Machine-learning estimates for known or invented materials:

ML-r²SCAN+rVV10 run on Bi4In2Se9 in P-3c1, (0001) surface, from the bulk band edges finished: ionization potential (IP) = 4.78 eV
ML-HSE06 hybrid DFT run on MgCs2At4 in Pnma, (001) surface, from the bulk band edges finished: ionization potential (IP) = 5.81 eV
ML-r2SCAN meta-GGA run on ScSr2SbO6 in P2_1/c, (010) surface, from the bulk band edges finished: ionization potential (IP) = 6.84 eV
ML-HSE06 hybrid DFT run on Al2SnS4 (aluminum tin sulfide) in Cccm, (100) surface, from the bulk band edges finished: ionization potential (IP) = 6.58 eV
ML-HSE06 hybrid DFT run on Zn3CoSe4 (zinc cobalt selenide) in P-4m2, (118) surface, from the bulk band edges finished: ionization potential (IP) = 6.35 eV
ML-r2SCAN meta-GGA run on CuTiAs2O8 in P2_1/m, (010) surface, from the bulk band edges finished: ionization potential (IP) = 7.84 eV
ML-HSE06 hybrid DFT run on AlScZn2SeS4 in R3m, (11-20) surface, from the bulk band edges finished: ionization potential (IP) = 5.89 eV
ML-r2SCAN meta-GGA run on ScS2 in C2/m, (001) surface, from the bulk band edges finished: ionization potential (IP) = 5.90 eV
ML-HSE06 hybrid DFT run on WBi2O6 (tungsten bismuth oxide) in C2/c, (010) surface, from the bulk band edges finished: ionization potential (IP) = 6.79 eV
ML-r²SCAN+rVV10 run on Sr2Mg4Sn3Te6Se6 in P21, (001) surface, from the bulk band edges finished: ionization potential (IP) = 5.79 eV
ML-r²SCAN+rVV10 run on AgCd2GaO4 (silver cadmium gallium oxide) in Pmn2_1, (010) surface, from the bulk band edges finished: ionization potential (IP) = 5.75 eV
ML-HSE06 hybrid DFT run on Ga3In3As2P4 in I-42d, (001) surface, from the bulk band edges finished: ionization potential (IP) = 5.06 eV
ML-HSE06 hybrid DFT run on Nb2O5 (niobium oxide) in Pnma, (100) surface, from the bulk band edges finished: ionization potential (IP) = 9.11 eV
ML-HSE06 hybrid DFT run on Ba5Sn3Te4Au2 in Pnma, (100) surface, from the bulk band edges finished: ionization potential (IP) = 3.76 eV
ML-HSE06 hybrid DFT run on InAl4Sb5 (indium aluminum antimonide) in Imm2, (013) surface, from the bulk band edges finished: ionization potential (IP) = 5.05 eV
ML-HSE06 hybrid DFT run on Mn2ZnAs2 in Ibam, (100) surface, from the bulk band edges finished: ionization potential (IP) = 4.93 eV
ML-r2SCAN meta-GGA run on Au2SrGeSe4 in I222, (301) surface, from the bulk band edges finished: ionization potential (IP) = 5.07 eV
ML-r2SCAN meta-GGA run on SnAgPO5 in C2/c, (11-2) surface, from the bulk band edges finished: ionization potential (IP) = 6.69 eV
ML-HSE06 hybrid DFT run on KNa2Cl3 in P-3m1, (10-10) surface, from the bulk band edges finished: ionization potential (IP) = 7.18 eV
ML-r²SCAN+U run on CaCrF6 (calcium chromium fluoride) in C2/m, (001) surface, from the bulk band edges finished: ionization potential (IP) = 8.88 eV
ML-HSE06 hybrid DFT run on BaIn2O4 (barium indium oxide) in Fd-3m, (211) surface, from the bulk band edges finished: ionization potential (IP) = 5.74 eV
ML-HSE06 hybrid DFT run on Sr5As3F in I4/mcm, (001) surface, from the bulk band edges finished: ionization potential (IP) = 3.71 eV
ML-r²SCAN+U run on Al3O5F3 in Cc, (010) surface, from the bulk band edges finished: ionization potential (IP) = 8.15 eV
ML-r²SCAN+U run on TaInO4 in P21/c, (001) surface, from the bulk band edges finished: ionization potential (IP) = 7.17 eV
ML-r2SCAN meta-GGA run on YbHF in P4/nmm, (001) surface, from the bulk band edges finished: ionization potential (IP) = 2.54 eV
ML-r2SCAN meta-GGA run on AlCsSiO4 in Pna2_1, (010) surface, from the bulk band edges finished: ionization potential (IP) = 6.45 eV
ML-HSE06 hybrid DFT run on 6H-Ru2NiBa3O9, (10-18) surface, from the bulk band edges finished: ionization potential (IP) = 5.66 eV
ML-r2SCAN meta-GGA run on Cu2Ta2O7 (copper tantalum oxide) in C2/m, (110) surface, from the bulk band edges finished: ionization potential (IP) = 7.06 eV
ML-HSE06 hybrid DFT run on FeSbO4 in Cmmm, (010) surface, from the bulk band edges finished: ionization potential (IP) = 8.86 eV
ML-HSE06 hybrid DFT run on CdBeS2 in I-42d, (102) surface, from the bulk band edges finished: ionization potential (IP) = 6.82 eV
ML-r²SCAN+U run on Pb2CoF6 (lead cobalt fluoride) in P2_1/c, (100) surface, from the bulk band edges finished: ionization potential (IP) = 6.37 eV
ML-HSE06 hybrid DFT run on Ba3CaF8 (barium calcium fluoride) in I4/mmm, (114) surface, from the bulk band edges finished: ionization potential (IP) = 8.52 eV